Li<sub>2</sub>Al<sub>2</sub>GeSe<sub>6</sub> is described by an ML-estimated atomic volume Ω of 23 Å³.
-- ML-estimated volume per atom of SrMn<sub>2</sub>P<sub>2</sub>H<sub>16</sub>S<sub>6</sub>O<sub>8</sub> is 12.0 Å³ per atom
Answer: the room-temperature ML-estimated mean atomic volume of RbBa<sub>4</sub>Ta<sub>3</sub>O<sub>12</sub> is 15.81 Å^3.
In contrast, RbAlTlF<sub>6</sub> [Pnma] has an ML-estimated average volume per atom of 15.35 Å³.
- Mn<sub>2</sub>Y<sub>2</sub>Cd: ML-estimated volume per atom ~ 22.0 Å³
The ML-estimated volume per atom of CsCuF<sub>4</sub> is of order 16.94 Å³.
If I recall correctly, Sr2MgFeO5 [Ima2] has an ML-estimated volume per atom of 12.7 Å³.